Estimates for ideal, clean interfaces

cubic Mo3Ge(110)/hexagonal Sc5Si3(10-10) interface by estimated r²SCAN+rVV10 -> work of separation 4.2 J/m²
I4/mcm Ta2B(101) on R-3m As(0001) by estimated r²SCAN+rVV10 -> work of separation 2.71 J/m²
cubic ZnTe(110)/cubic ZnRh2O4(110) interface by estimated r²SCAN+rVV10 -> work of separation 1.55 J/m²
Pm-3m Sc3InN(100) on Fm-3m NaBr(100) by estimated r²SCAN+rVV10 (remark: this method failed a lab check: work of separation) -> work of separation 0.46 J/m²